{"compound": "Sr-Ag-Zn compound SrAg2Zn3", "space_group": "#36", "method": "ML-r2SCAN meta-GGA", "electron-phonon resistivity at 300 K [μΩ cm]": 32.0}